{"compound": "P6/mmm NbB2 (10-11)/Pnma NiSi (111)", "method": "ML-r2SCAN+rVV10", "remark": "this method failed a lab check", "W_sep [J/m2]": 3.14}
{"compound": "monoclinic ZnGeAsV", "space_group": "Cc, no. 9", "system": "Zn vacancy (Vac(Zn)), in the growth that favours it most", "method": "ML-r2SCAN with HSE06 band edges", "remark": "further charges may be stable", "formation energy with the Fermi level at midgap [eV]": 1.03}
{"compound": "monoclinic SiMoO4", "space_group": "P2/m, no. 10", "method": "ML-r2SCAN+U", "remark": "without LO-TO splitting", "highest Γ-point phonon frequency [cm⁻¹]": 872}
{"compound": "Pmmn RuB2 (001)/I-42m Cu2HgGeS4 (001) interface", "method": "ML-r2SCAN+rVV10 with HSE06 band edges", "remark": "this method failed a lab check", "Ec − EF at the interface [eV]": 0.23}
{"compound": "ScCu2Ga on Si (110)", "method": "ML-r²SCAN", "interfacial energy [J/m2]": 0.35}
{"compound": "tetragonal SrLa5NiSe9", "space_group": "I4/mmm, no. 139", "method": "ML-r2SCAN+rVV10", "bulk modulus B0 [GPa]": 62}
{"compound": "monoclinic HTa13O33", "space_group": "C2/m, no. 12", "system": "(001) surface, from the bulk band edges", "method": "ML-r²SCAN", "IP [eV]": 7.64}
{"compound": "tetragonal Na4IrCl5", "space_group": "I4/m, no. 87", "method": "ML-r2SCAN+rVV10", "predicted band gap Eg [eV]": 1.63}
{"compound": "IrSi on ZnO (0001)", "method": "ML-r2SCAN with HSE06 band edges", "remark": "this method failed a lab check", "Ec − EF at the interface [eV]": -0.50}
{"compound": "amorphous Te61Ga21La18 oxide", "method": "ML-r²SCAN", "remark": "a learned potential made the glass", "static dielectric constant": 17.3}
{"compound": "orthorhombic ordered SrSe0.25Te0.75", "space_group": "Cmmm, no. 65", "method": "ML-r2SCAN and r2SCAN+rVV10", "static k value": 10.4}
{"compound": "amorphous Bi81Si13Zn6 oxide", "method": "ML-r2SCAN+rVV10", "remark": "a learned potential made the glass", "formation energy [eV atom⁻¹]": -1.57}
{"compound": "Co (0001) contact to ML HfSe2", "method": "ML-r2SCAN+rVV10 with HSE06 band edges", "remark": "this method failed a lab check", "Ec − EF at the interface [eV]": 0.20}
{"compound": "amorphous Si59Al35Ti6 oxynitride with 38% N", "method": "ML-HSE", "remark": "a learned potential made the glass", "predicted band gap including tail states [eV]": 3.35}
{"compound": "Pnma Ru2Si (010)/P6_3/mmc Ti (10-10)", "method": "ML-r2SCAN+rVV10", "remark": "this method failed a lab check", "W_sep [J/m2]": 5.40}
{"compound": "Ga(SeO4)F", "space_group": "C2/c", "system": "(10-1) surface, from the bulk band edges", "method": "ML-HSE", "IP [eV]": 10.62}